| Formula | Symmetry | Functional | Energy of the lowest-lying plasmon [eV] |
|---|---|---|---|
| rhombohedral Al2Ga3CoAu7 | R-3m, no. 166 | ML-r²SCAN | 12.1 |